Surrogate-model predictions (not first-principles results)

formula & space group & method & bulk modulus B0 [GPa] \\
\hline
monoclinic Fr2SiO2S & C2/m & ML-r2SCAN+rVV10 & 23 \\
YCoCu4Sn & Immm & ML-r2SCAN meta-GGA & 116 \\
tetragonal Ho2ZnZrO6 & P4bm & ML-r2SCAN meta-GGA & 156 \\
hexagonal AlV7FeCo2Pt6 & P6_3/mmc & ML-r2SCAN meta-GGA & 202 \\